# A fitted model's guesses for real and hypothetical materials

With ML-r2SCAN+rVV10, we obtain for amorphous Ge17Te43Se40 (remark: a learned potential made the glass) a density of 4.91 g/cm³.
With ML-r2SCAN+rVV10, we obtain for monoclinic Cd₂ZrF₈·6H₂O (C2/c) a predicted band gap of 5.46 eV.